Surrogate-model predictions for materials that may not exist.

We ran ML-r2SCAN meta-GGA on rhombohedral KAtO3 (R3m) and found that its electron band mass is 0.32 m_e.